Estimates, from a fitted model

For each compound: ML-estimated static dielectric constant; ML-estimated volume per atom [Å³]
Ba1.92Nd0.0388In0.0012Ce0.04MgGe2O7 8.8, 16.22
Sr16Ta5N19 13.7, 18.79
cubic Gd2Pb1.92Bi0.08S7 [Fd-3m, No. 227] 40.7, 23.7
Ba2PrAsO6 19.6, 15.13
CrO 13.4, 10.27
CuF 7.8, 13.38
CaGeSnO5 14.6, 12.71
Sr4LaB3O10 11.2, 14.17